Estimates for ideal, clean interfaces

compound	functional	remark	work of separation W_sep [J/m²]
hexagonal MnSb (10-10) on a cubic NiAl (110) substrate	ML-estimated r²SCAN+rVV10	-	2
hexagonal Ti2AlC (0001) on a hexagonal Er (10-10) substrate	ML-estimated r²SCAN+rVV10	-	3
orthorhombic NiB (111) on an orthorhombic CuSe2 (001) substrate	ML-estimated r²SCAN+rVV10	-	1.5
tetragonal BaTiO3 (110) on a rhombohedral KYS2 (10-14) substrate	ML-estimated r²SCAN+rVV10	-	1
I41md TaAs(001) on Pm-3m PbTiO3(100)	ML-estimated r²SCAN+rVV10	this method failed a lab check: work of separation	2.1
hexagonal GaN (11-20) on a hexagonal ZnO (10-10) substrate	ML-estimated r²SCAN+rVV10	-	1.3
orthorhombic RuB2 (001) on a tetragonal TiH2 (101) substrate	ML-estimated r²SCAN+rVV10	-	3
TiSi2 (021) [Cmcm] on an orthorhombic Ba2ZnSb2 (110) substrate	ML-estimated r²SCAN+rVV10	this method failed a lab check: work of separation	0.9
hexagonal Os (10-10) on a monoclinic MnPS3 (001) substrate	ML-estimated r²SCAN+rVV10	this method failed a lab check: work of separation	1.6
tetragonal ZrSiSe (001) on a trigonal Ge2Sb2Te5 (0001) substrate	ML-estimated r²SCAN+rVV10	this method failed a lab check: work of separation	0.3
ThO2 (110)/La (001) interface	ML-estimated r²SCAN+rVV10	this method failed a lab check: a work of adhesion's change between two substrates	1.5
tetragonal Ti3Ge (101) on a cubic YPd3 (111) substrate	ML-estimated r²SCAN+rVV10	-	3.2
cubic V3Sn (111) on a hexagonal NbSe2 (0001) substrate	ML-estimated r²SCAN+rVV10	-	2.3
Fd-3m LaRh2(110) on R-3m Ti5Al2C3(0001)	ML-estimated r²SCAN+rVV10	-	4.2
P-6m2 NbN(10-10) on Pm-3m CuAu3(110)	ML-estimated r²SCAN+rVV10	-	1.8
cubic Pd16S7 (110) on a hexagonal NaO (10-10) substrate	ML-estimated r²SCAN+rVV10	this method failed a lab check: work of separation	1.4
Pm-3m ZrIr3(100) on P42/mnm SnO2(100)	ML-estimated r²SCAN+rVV10	this method failed a lab check: work of separation	3
hexagonal Ru (0001) on an orthorhombic Ba2ZnAs2 (010) substrate	ML-estimated r²SCAN+rVV10	this method failed a lab check: work of separation	1.6
orthorhombic TiSi (210) on a tetragonal Co2B (101) substrate	ML-estimated r²SCAN+rVV10	-	3.8
hexagonal Hf (0001) on a tetragonal MnPt (001) substrate	ML-estimated r²SCAN+rVV10	-	4.4
Fm-3m Co(100) on I4/mmm Tb2O2Te(103)	ML-estimated r²SCAN+rVV10	this method failed a lab check: work of separation	1.7
I-42d ZnSnAs2(100) on P-4m2 AlGaAs2(100) [zincblende (110)]	ML-estimated r²SCAN+rVV10	-	1.1
orthorhombic Cr3C2 (001) on a cubic LaRu2 (100) substrate	ML-estimated r²SCAN+rVV10	-	4.1
monoclinic Ba2TiO4 (10-1) on a cubic HoNiSb (110) substrate	ML-estimated r²SCAN+rVV10	-	1.4
P63/mmc Sm(0001) on Fm-3m ThSe(100)	ML-estimated r²SCAN+rVV10	-	1.6
cubic HgF2 (111) on a cubic BeTe (111)B substrate	ML-estimated r²SCAN+rVV10	-	1.8
cubic CoSi (111) on a hexagonal LiPd (0001) substrate	ML-estimated r²SCAN+rVV10	-	3.1
cubic NdCd (111) on a cubic NbC (100) substrate	ML-estimated r²SCAN+rVV10	-	1.9
hexagonal Hf (0001) on a tetragonal TiAl (001) substrate	ML-estimated r²SCAN+rVV10	-	4.3
cubic HfRu (110) on a cubic V3Si (110) substrate	ML-estimated r²SCAN+rVV10	-	4.6
Sc-terminated ScB2 (0001)/Ag (111) interface	ML-estimated r²SCAN+rVV10	this method has passed no lab check, and failed one on pairs that react	2.8
tetragonal MgSb2O6 (001) on a trigonal SiO2 (01-11) substrate	ML-estimated r²SCAN+rVV10	-	1.9